Machine-learning estimates for possibly hypothetical materials (not calculations)

formula  symmetry  functional  result
BaAcRh4  No. 12  ML-r²SCAN  shear modulus G 30.7 GPa
Sr3Tl5In2Cl13  C2/m  ML-HSE  predicted energy band gap 3.64 eV